Predictions of a model fitted to DFT for known or invented materials (not calculations)

Calculations on a Cu(111)/β-YF3-type YF₃(001) stack with ML-r²SCAN+rVV10 (remark: this method failed a lab check) yield a wetting angle of 133 °.

With ML-r²SCAN, we obtain for Au₇Pt₂Si₂Y in #12 a predicted band gap with SOC of 0.00 eV.